Compound	Space group	Theory	Result
CaIrPd2Ru	P4/mmm	ML-DFT (r2SCAN)	R at λ = 450 nm 61 %
C4H5N3	Cmc21	ML-r²SCAN+rVV10	hole effective mass along the c axis 5 m0
As5Cs3K2Rb2Si4	P3m1	ML-r²SCAN+rVV10 shifted to the HSE06 gap	ideal PCE at 0.5 μm absorber thickness (direct transitions only) 22 %
Br6InKMn2	R3	ML-r²SCAN shifted to the HSE06 gap + SOC	refractive index n in the crystallographic c direction at λ = 589 nm 2.1